These calculated values have been blurred a little, so none is exact.

The change in the band offsets of InAs relative to GaSb obtained with approximate r2SCAN for B substituting for Ga at the InAs/GaSb(001) heterointerface (1.33 × 10¹⁴ atoms per square centimeter) is about 0.0 eV.
Approximate r2SCAN shift in band alignment of GaAs with respect to germanium for substitutional Si on the Ge site at the GaAs/Ge(001) interface (0.78 × 10¹⁴ atoms per square centimeter): 0.0 eV.
For B substituting for Ga or In at the In$_{0.5}$Ga$_{0.5}$P/GaAs(001) interface (1.56 × 10¹⁴ atoms per square centimeter), the change in the band offsets of In$_{0.5}$Ga$_{0.5}$P relative to GaAs at the approximate HSE06 level of theory is about -0.01 eV.
[approximate r2SCAN] The change in the band offsets of In$_{0.25}$Ga$_{0.75}$N relative to GaN for As substituting for N at the In$_{0.25}$Ga$_{0.75}$N/GaN(0001) heterointerface (2.85 × 10¹⁴ atoms per square centimeter) is about -0.14 eV.
Our approximate r2SCAN estimate of the band offset shift (Ge − Si) for Ge on (111) Si with Sn substitution for either Ge or Si at the interface (1.95 × 10¹⁴ atoms per square centimeter) is -0.03 eV.
Q: What is the approximate r2SCAN change in the band offsets of Al$_{0.25}$Ga$_{0.75}$As relative to GaAs for N substituting for As at the Al$_{0.25}$Ga$_{0.75}$As/GaAs(001) heterointerface (0.78 × 10¹⁴ atoms per square centimeter)? A: 0.0 eV.
Checked the approximate r2SCAN shift in band alignment of Si$_{0.75}$Ge$_{0.25}$ with respect to silicon for N in place of Ge or Si at the interface of Si0.75Ge0.25 on Si(001) (1.69×10¹⁴ per cm²) (remark: another sort of site lies lower; the alloy is an ordered stand-in; a nearly equal site gives another shift) and got about 0.05 eV.
For N substituting for As at the In$_{0.25}$Ga$_{0.75}$As/GaAs(001) heterointerface (0.78 × 10¹⁴ atoms per square centimeter), the change in the band offsets of In$_{0.25}$Ga$_{0.75}$As relative to GaAs expected from approximate r2SCAN is 0.0 eV.
If you need the change in the band offsets of InAs relative to GaSb for N substituting for Sb at the InAs/GaSb(001) heterointerface (1.33 × 10¹⁴ atoms per square centimeter), approximate HSE06 gives about 0.12 eV.
Turning to interstitial Cl at the In$_{0.5}$Al$_{0.5}$As/In$_{0.5}$Ga$_{0.5}$As(001) interface (1.44 × 10¹⁴ atoms per square centimeter), the approximate r2SCAN change in the band offsets of In$_{0.5}$Al$_{0.5}$As relative to In$_{0.5}$Ga$_{0.5}$As amounts to about -0.05 eV.
For B in place of Al or Ga at the interface of AlAs on GaAs(001) (1.56×10¹⁴ per cm²), approximate HSE06 gives the change in the band offsets of AlAs relative to GaAs as 0.01 eV.
The entry for Sb substituting for As at the Al$_{0.25}$Ga$_{0.75}$As/GaAs(001) heterointerface (0.78 × 10¹⁴ atoms per square centimeter) records the approximate r2SCAN change in the band offsets of Al$_{0.25}$Ga$_{0.75}$As relative to GaAs as about 0.00 eV.
Density functional theory with approximate HSE06 puts the shift in band alignment of Si$_{0.5}$Ge$_{0.5}$ with respect to silicon for O as an interstitial at the interface of Si0.5Ge0.5 on Si(001) (1.69×10¹⁴ per cm²) (remark: the alloy is an ordered stand-in) at about 0.07 eV.
For the Si/Si$_{0.75}$Ge$_{0.25}$(001) heterostructure with Sn replacing an interfacial Ge or Si atom (1.66 × 10¹⁴ atoms per square centimeter) (remark: the alloy is an ordered stand-in), we find the approximate r2SCAN change in the band offsets of Si relative to Si$_{0.75}$Ge$_{0.25}$ to be 0.00 eV.
According to approximate r2SCAN, the shift in band alignment of Si$_{0.5}$Ge$_{0.5}$ with respect to silicon for O as an interstitial at the interface of Si0.5Ge0.5 on Si(001) (0.84×10¹⁴ per cm²) (remark: the alloy is an ordered stand-in) equals about 0.01 eV.
This section concerns interstitial H at the AlN/GaN(0001) interface (2.85 × 10¹⁴ atoms per square centimeter), whose change in the band offsets of AlN relative to GaN in approximate HSE06 is -0.17 eV.
Modelling Bi substituting for As at the Al$_{0.25}$Ga$_{0.75}$As/GaAs(001) heterointerface (1.56 × 10¹⁴ atoms per square centimeter) with approximate r2SCAN, one finds that the change in the band offsets of Al$_{0.25}$Ga$_{0.75}$As relative to GaAs is -0.01 eV.
